Crystal, Functional, Remark, Static dielectric constant
amorphous 74.4ZnO–11.1Ga₂O₃–14.4WO₃ (mol%), ML-r²SCAN, a learned potential made the glass, 13.4
amorphous N82Ti11Ge7 oxide, ML-r²SCAN, a learned potential made the glass, 8.2
amorphous 43.4HfO₂–20.5Al₂O₃–36.1SiO₂ (mol%), ML-r²SCAN, a learned potential made the glass, 9.9
amorphous Ti48La28Nb24 oxide, ML-r²SCAN, a learned potential made the glass, 26.6
amorphous Te24Ti22S54, ML-r²SCAN, a learned potential made the glass, 23.0
amorphous P₀.₅₂B₀.₄₈O₁.₇₀₄N₀.₂₁₁, ML-r²SCAN, a learned potential made the glass, 4.50
amorphous Si₇₅N₂₂C₃ (mass density 2.618 g cm⁻³), ML-r²SCAN, a learned potential made the glass, 16.5
amorphous Al90Cr10 oxide, ML-r²SCAN, a learned potential made the glass, 9.3
amorphous Si₀.₅Al₀.₅O₁.₆₂₂N₀.₀₈₅, ML-r²SCAN, a learned potential made the glass, 6.03
amorphous Si₆₄N₃₆ (mass density 2.637 g cm⁻³), ML-r²SCAN, a learned potential made the glass, 13.1
amorphous Ca₄₂La₃₂Se₂₆, ML-r²SCAN, a learned potential made the glass, 17.0
amorphous 72.4In₂O₃–19SnO₂–8.6SiO₂ (mol%), ML-r²SCAN, a learned potential made the glass, 15.5
amorphous C66B29H5 at 3.063 g/cm³, ML-r²SCAN, a learned potential made the glass, 13.9
amorphous C₃₃B₁₉Si₃₃N₁₅ (mass density 2.738 g cm⁻³), ML-r²SCAN, a learned potential made the glass, 11.8
amorphous Si68P32 oxynitride with 14% N, ML-r²SCAN, a learned potential made the glass, 4.49
amorphous 57.5ZrO₂–32HfO₂–10.5Al₂O₃ (mol%), ML-r²SCAN, a learned potential made the glass, 19.8